ML-r2SCAN+U gives Bi2NiRhO6 in #14 a ħω_p of 1.1 eV.

ML-r2SCAN meta-GGA gives ScCo3Cu2Si3Rh4 in Cmcm a ħω_p of 3.0 eV.